Estimates for ideal, clean interfaces

Be (0001)/C49-structured ZrSi2 (001) by ML-predicted r²SCAN+rVV10 (remark: this method has passed no lab check, and failed one on pairs that react) => work of separation (WoS) 2.29 J/m2
TiCoSb (100) covered by Na (100) by ML-predicted r²SCAN+rVV10 (remark: this method failed a lab check: work of separation) => work of interfacial separation 1.15 J/m2
Sr3As4 (110) covered by TiAlN2 (001) [rock salt (100)] by ML-predicted r²SCAN+rVV10 (remark: this method failed a lab check: work of separation) => work of interfacial separation 0.97 J/m2
Th3Sb4 (110) covered by TaRu (101) by ML-predicted r²SCAN+rVV10 (remark: this method failed a lab check: work of separation) => work of interfacial separation 2.3 J/m2